Approximate values from a learned model for possibly hypothetical materials (not calculations)

With ML-r2SCAN+rVV10, we obtain for HfMg₂Se₅Zn (space group Cmc2₁, orthorhombic) a vl of 3.85 km/s.

Calculations on AgCa₃Pt₂ (space group P4/mmm, tetragonal) with ML-r2SCAN yield a vl of 3.58 km/s.

Calculations on Ba₆Br₂S₃Se (space group C2/m, monoclinic) with ML-r2SCAN+rVV10 yield a vl of 3.83 km/s.

Calculations on Ba₄CuO₁₂Re₂ (space group R3̄m, rhombohedral) with ML-r2SCAN+U yield a vl of 4.66 km/s.

With ML-r2SCAN+U, we obtain for Sc7Nb9Te24 (space group P1) a vl of 3.79 km/s.

With ML-r2SCAN+rVV10, we obtain for Br₄Ce₃LaO₄ (space group Amm2, orthorhombic) a vl of 3.93 km/s.

With ML-r2SCAN, we obtain for LiPrP4N8 (space group Pnma) a vl of 8.49 km/s.

Calculations on AlFO₃S (space group P2₁/c, monoclinic) with ML-r2SCAN+U yield a vl of 7.22 km/s.

Calculations on LaPd3AlAu (space group P-6m2) with ML-r2SCAN yield a vl of 4.31 km/s.

With ML-r2SCAN, we obtain for HfN₃Ti₂ (space group Pnma, orthorhombic) a vl of 7.91 km/s.

Calculations on Mg₆N₂Te₃ (space group P1̄, triclinic) with ML-r2SCAN+rVV10 yield a vl of 4.93 km/s.

With ML-r2SCAN, we obtain for Pd₂SbY₅ (space group I4/mcm, tetragonal) a vl of 3.98 km/s.

With ML-r2SCAN, we obtain for HfNiGe (space group Pnma) a vl of 5.14 km/s.

Calculations on Cu3Ag (space group Cmcm) with ML-r2SCAN yield a vl of 4.42 km/s.

With ML-r2SCAN+U, we obtain for PbGaTlO4 (space group Cmcm) a vl of 3.49 km/s.

With ML-r2SCAN, we obtain for Y3AuC (space group C2/m) a vl of 4.13 km/s.